A fitted model's guesses for materials that may not exist (not calculations).

formula	symmetry	case	theory	remark	result
ordered GaTe0.75S0.25	R3m, no. 160	-	ML-r²SCAN+rVV10	-	effective mass (holes) 0.33 m_e
amorphous Al49Si38Mg13 oxide	-	-	ML-DFT-HSE06	a learned potential made the glass	estimated band gap Eg including band-tail states 5.44 eV
DyZr3N2	P2/c	-	ML-DFT-HSE06	4f levels left out	estimated Eg 0.00 eV
SeAu5In2	Immm	-	ML-DFT-r2SCAN	-	plasma energy ħω_p 5.29 eV
Sb2RuAu5OF14	P-1, no. 2	-	ML-DFT-r2SCAN	-	effective mass (holes) 4.5 m_e
In2Se2S	I4_1md, no. 109	O at the Se position	ML-DFT-HSE06	further charges may be stable	(0/-) thermodynamic transition level above the valence band edge 2.49 eV
WLi2O4	C2, no. 5	(010) face	ML-RPBE	-	E_ads of CH3 (RPBE) 1.64 eV
Pm-3m CsBr(100) on Fm-3m GeTe(110)	-	-	ML-r²SCAN+rVV10 with HSE06 band edges	-	valence band offset (CsBr relative to GeTe) -2.54 eV
HfCu2Te3	C2/m, no. 12	vacant Cu site, under the most favorable growth conditions for the defect	ML-r²SCAN with HSE06 band edges	further charges may be stable	formation energy (EF = Eg/2) -0.13 eV
ThSe(100) [Fm-3m]/Mg2SiO4(100) [Pnma] interface	-	-	ML-r²SCAN+rVV10 with HSE06 band edges	this method failed a lab check	Schottky barrier Φn 1.77 eV
TiZnO3	R-3, no. 148	F at the O position	ML-r²SCAN with HSE06 band edges	further charges may be stable	(0/-) thermodynamic transition level above the valence band edge 4.29 eV
fcc Pt	-	dilute solid solution of copper	ML-DFT-r2SCAN	-	solution energy referenced to the solute's elemental chemical potential -0.45 eV
Co4Si	P4/nmm, no. 129	-	ML-DFT-r2SCAN	-	electrical resistivity at 300 K 14.8 uOhm cm
AlBe3CuO5	R3m, no. 160	neutral vacant Be site, Be-rich regime	ML-r²SCAN+rVV10	-	energy of formation 4.85 eV
Nd17Zn6RuO36	P1	-	ML-DFT-r2SCAN	-	G-modulus 50 GPa
Pt3AgO6	Cmmm, no. 65	(110) face	ML-RPBE	-	E_ads of OH (RPBE) 0.65 eV